C2221 Y3TaO7(110) on P21/m PbMn3O7(100) by ML-r²SCAN+rVV10 with HSE06 band edges -> valence offset (film less substrate) -1.0 eV
amorphous silicon magnesium yttrium oxide (Si₀.₇₂Mg₀.₂₄Y₀.₀₄O₁.₇₄) by ML-HSE06 (remark: a learned potential made the glass) -> estimated gap with tail states 5.6 eV
MoAs₂S [P1̄, no. 2], interchange of one As atom and one S atom, charge: 0 by ML-r²SCAN+rVV10 -> energy to exchange two nearby atoms 0.6 eV
BaMg₉Se₄S₇ [P4₃2₁2, no. 96] by ML-r²SCAN+rVV10 -> hole mass 2.0 m_e
LaAuI₃Br₃ [R3, no. 146] by ML-HSE06 -> energy of formation -1.0 eV per atom
Ti₅HgB₈ [I4̄2m, no. 121] by ML-r2SCAN -> resistivity at 300 K 19 μΩ cm
Sr₂ScVO₆ [C2/c, no. 15] by ML-r²SCAN+U and HSE06 -> static permittivity 60
a-S-Ge-As (21 at.% Ge and 21 at.% As, balance S) by ML-r²SCAN+D3 (remark: a learned potential made the glass) -> formation energy -0.2 eV/atom